Output of a DFT surrogate (not first-principles results):

Within ML-DD-r2SCANH with spin-orbit coupling, Cs2U2MoO7F6 (P21) is found to have an estimated band gap E_g of 6.2 eV.
Within ML-GW (G₀W₀@r2SCAN), WCoSr (F-43m) is found to have an estimated band gap E_g of 0.5 eV.
Within ML-HSE06, Sn2BiPSeS4 (C2/c) is found to have an estimated band gap E_g of 1.6 eV.
Th2TeSF4 (Pca21) was studied in ML-HSEsol, where its estimated band gap E_g equals 2.7 eV.
Within ML-HSE06, AuSe (C2/c) is found to have an estimated band gap E_g of 0.1 eV.
Rb2SrTaO4Br (Cmcm) was studied in ML-HSE06, where its estimated band gap E_g equals 5.5 eV.
Within ML-HSE06, PbIn2Cl4 (Pbam) is found to have an estimated band gap E_g of 2.7 eV.
Within ML-HSE06, LaErO3 (Pnma) (remark: 4f levels left out) is found to have an estimated band gap E_g of 6.5 eV.
Al3Fe5O12 (P1) was studied in ML-HSE06, where its estimated band gap E_g equals 3.1 eV.
ZnPt2O6 (P-31m) was studied in ML-HSE06, where its estimated band gap E_g equals 0.0 eV.
Cs2Zn2Te3 (C2/c) was studied in ML-HSE06, where its estimated band gap E_g equals 2.5 eV.
Within ML-HSE06, KLiHgS2 (I-4m2) is found to have an estimated band gap E_g of 2.0 eV.